ML estimates for possibly hypothetical materials (not simulated directly).

Compound, Method, Remark, Formation energy [eV/atom]
amorphous BMgPOx (B:Mg:P = 74:23:3), ML-r2SCAN+rVV10, a learned potential made the glass, -2.63
amorphous silicon zirconium oxide (Zr/(Si+Zr) = 0.4), ML-r2SCAN+rVV10, a learned potential made the glass, -3.20
amorphous W85N15, ML-r²SCAN, a learned potential made the glass, 0.27
amorphous Mg–Te (24 at.% Mg and 76 at.% Te), ML-r2SCAN+rVV10, a learned potential made the glass, -0.30
amorphous Hf86Ta8Si6 oxide, ML-r2SCAN+rVV10, a learned potential made the glass, -3.63
amorphous Y83Ta17 oxide, ML-r2SCAN+rVV10, a learned potential made the glass, -3.71
amorphous Ta66Ti28Ba6 oxide, ML-r2SCAN+rVV10, a learned potential made the glass, -3.13
amorphous ZnPBaOx (Zn:P:Ba = 52:44:4), ML-r2SCAN+rVV10, a learned potential made the glass, -2.23
amorphous Ni61B22Zr11Fe6, ML-r²SCAN, a learned potential made the glass, -0.23
"amorphous Al-Si-O-N (cation ratio Al:Si = 58:42, N/(N+O) = 0.22)", ML-r2SCAN+rVV10, a learned potential made the glass, -2.63
amorphous AlHfSnOx (Al:Hf:Sn = 59:28:13), ML-r2SCAN+rVV10, a learned potential made the glass, -3.14
"Ag–B glass (62 at.% Ag and 38 at.% B, mass density 1.956 g cm⁻³)", ML-r2SCAN+rVV10, a learned potential made the glass, 0.35
amorphous Ti83Sr13Zr4 oxide, ML-r2SCAN+rVV10, a learned potential made the glass, -3.36
amorphous SnInAlOx (Sn:In:Al = 62:22:16), ML-r2SCAN+rVV10, a learned potential made the glass, -1.96
amorphous AlHfTaTiOx (Al:Hf:Ta:Ti = 43:30:15:12), ML-r2SCAN+rVV10, a learned potential made the glass, -3.35
amorphous ZrAlSiOx (Zr:Al:Si = 71:21:8), ML-r2SCAN+rVV10, a learned potential made the glass, -3.52
amorphous Hf77Fe23 oxide, ML-r2SCAN+rVV10, a learned potential made the glass, -3.42
"amorphous B-Si-O-N (cation ratio B:Si = 54:46, N/(N+O) = 0.1)", ML-r2SCAN+rVV10, a learned potential made the glass, -2.52
"amorphous In–As–Se (30 at.% In, 22 at.% As and 48 at.% Se)", ML-r2SCAN+rVV10, a learned potential made the glass, -0.37
"Co–Ga–Zr glass (65 at.% Co, 21 at.% Ga and 14 at.% Zr)", ML-r²SCAN, a learned potential made the glass, -0.10
amorphous SiKNaOx (Si:K:Na = 63:27:10), ML-r2SCAN+rVV10, a learned potential made the glass, -2.80
amorphous Ga58In42 oxide, ML-r2SCAN+rVV10, a learned potential made the glass, -1.91
amorphous Fe62P27Ni11, ML-r²SCAN, a learned potential made the glass, -0.18
amorphous HfAlLaOx (Hf:Al:La = 56:33:11), ML-r2SCAN+rVV10, a learned potential made the glass, -3.60
amorphous BiTiPbOx (Bi:Ti:Pb = 46:31:23), ML-r2SCAN+rVV10, a learned potential made the glass, -2.03
"amorphous Hf-Ge-O-N (cation ratio Hf:Ge = 53:47, N/(N+O) = 0.22)", ML-r2SCAN+rVV10, a learned potential made the glass, -2.40
amorphous Si75N19P6 oxide, ML-r2SCAN+rVV10, a learned potential made the glass, -2.70
amorphous Co50Y41Pb9 oxynitride with 18% N, ML-r2SCAN+rVV10, a learned potential made the glass, -2.38
amorphous SnGeAlOx (Sn:Ge:Al = 85:9:6), ML-r2SCAN+rVV10, a learned potential made the glass, -1.79
"amorphous Ta–Zr–H (60 at.% Ta, 14 at.% Zr and 26 at.% H, mass density 2.399 g cm⁻³)", ML-r2SCAN+rVV10, a learned potential made the glass, 0.11
amorphous ZnGaOx (Zn:Ga = 60:40), ML-r2SCAN+rVV10, a learned potential made the glass, -1.75
"amorphous In–As–Se (11 at.% In, 27 at.% As and 62 at.% Se)", ML-r2SCAN+rVV10, a learned potential made the glass, -0.17